| crystal | symmetry | theory | bulk modulus [GPa] |
|---|---|---|---|
| CaPaTl2 | R-3m | ML-r²SCAN | 52 |
| Cs2Ti2NbSbO9 | P1 | ML-r²SCAN | 38.0 |